Task: estimate the ML-r2SCAN and r2SCAN+rVV10 result for In7AlAs8 (P3m1).
Answer: electronic polarisability 83 Å³ per formula unit